# ML estimates for materials that may not exist

ML-HSE gives glassy antimony-selenium-sulfur (13 at.% Sb, 41 at.% Se and 46 at.% S) (remark: a learned potential made the glass) an estimated gap without tail states of 2.05 eV. ML-r²SCAN+rVV10 gives bilayer CdBr2 (space group 166) (remark: this method failed a lab check) a work of separation of 0.185 J/m². ML-r²SCAN with HSE06 band edges predicts that VPd2 on InGaP2(001) (remark: this method failed a lab check) has an electron barrier of 0.85 eV. ML-r²SCAN with HSE06's shift predicts that glassy Zn13.6W9.1Si6.6Sn5.6O65.2 (remark: a learned potential made the glass; this method failed a lab check) has an estimated Tauc gap of 4.11 eV. ML-r²SCAN gives SrPd4Si2 in No. 65 a bulk modulus of 110 GPa. ML-r²SCAN with hybrid band edges gives a-PrYO3 on top of Ge (remark: a learned potential made the glass; this method failed a lab check; 4f levels left out) an electron barrier of 2.56 eV. ML-HSE06, on the structure from r²SCAN gives GdPaO4 in I41/amd an electronic permittivity in HSE06 of 4.68. ML-r²SCAN predicts that glassy Si22.4Nb8.2Al6.7O37.6N25.1 (remark: a learned potential made the glass) has a static dielectric constant of 9.6. ML-r²SCAN gives a neutral Li vacancy in LiO in Pbca (Li-rich) a formation energy of 3.80 eV. ML-r²SCAN+rVV10 gives the hexagonal BN (0001)/tetragonal PdHg (110) interface (remark: this method failed a lab check) a work of separation of 0.44 J/m². ML-r²SCAN with HSE06 band edges gives interstitial Mg in Mg3Bi2 in I-42d (in the growth that favours it most) (remark: further charges may be stable) a formation energy with Fermi level in mid gap of 0.13 eV. ML-r²SCAN predicts that YNbCo2Sb2 in No. 115 has a hole mass of 1.27 m_e. ML-DD-RSH-CAM predicts that a vacant Fr site (Va(Fr)) in FrAt in No. 221 (remark: further charges may be stable) has a transition level above valence band (+1/0) of 0.66 eV. ML-r²SCAN+rVV10 predicts that glassy titanium-gallium-phosphorus-hydrogen (19 at.% Ti, 4 at.% Ga, 23 at.% P and 54 at.% H, 2.335 g/cm3) (remark: a learned potential made the glass) has a Young's modulus of 120 GPa. ML-r²SCAN with hybrid band edges predicts that a-Sc0.9Hf0.1O1.55 on top of SiGe (remark: a learned potential made the glass; this method failed a lab check) has an electron barrier of 2.02 eV. ML-r²SCAN predicts that Sc and Y on each other's sites in YSc3O6 in P21/m (charge: 0) has an energy to exchange two nearby atoms of 0.87 eV. ML-r²SCAN with HSE06 band edges predicts that the H interstitial (H(i)) in ordered Ba0.5Sr0.5O in No. 63 (in the growth that favours it most) (remark: further charges may be stable) has a formation energy with Fermi level in mid gap of 0.45 eV. ML-r²SCAN predicts that Li4Lu2O5(150) surface in No. 65 has an adsorption energy of H by r2SCAN of 0.63 eV. ML-HSE predicts that Ag2SiF6(110) surface in No. 225 (from the bulk band edges) has an ionization energy of 8.88 eV. ML-r²SCAN+U predicts that AlVFe2Co2O10 in No. 1 has a shear modulus of 70 GPa. ML-r²SCAN gives PdCeTi2S6(0001) surface in No. 149 a work function of 5.01 eV. ML-r²SCAN+U+rVV10 predicts that Cu2MnO4(010) surface in No. 43 has a surface energy of 1.25 J/m². ML-r²SCAN with HSE06 band edges gives a ZrCr2 contact on α-Ga2O3 (0001) (remark: this method failed a lab check) an electron barrier of 0.20 eV. ML-PBE0 predicts that RbZrF5 in No. 14 has a static dielectric constant of 8.3. ML-r²SCAN gives Hf6MnZn5 in No. 71 an estimated band gap of 0.00 eV. ML-r²SCAN+rVV10 gives amorphous Ta78Al22 oxide (remark: a learned potential made the glass) a Young's modulus of 94 GPa. ML-r²SCAN predicts that Ir3InGa2 in P4/mmm has a formation energy of -0.33 eV per atom. ML-r²SCAN gives a-SiO2/a-HfO2 (oxide layer: 75% Ga + 25% Pb) (remark: a learned potential made the glass; this method failed a lab check; the HfO2 is largely crystalline) a threshold shift of -0.269 V. ML-r²SCAN predicts that the (001) surface of Pt8Mn in I4/mmm has a work function of 5.40 eV. ML-r²SCAN gives BaSnAs2 in No. 15 a mean lattice thermal conductivity with one isotope of each element at 300 K by the Boltzmann equation in r2SCAN of 0.79 W/(m K). ML-r²SCAN gives a K contact on ZnTe (001) an interface energy of -2.10 J/m². ML-r²SCAN and HSE06 predicts that Lu2Sr2O5 in Pbam has a static dielectric constant of 13.7.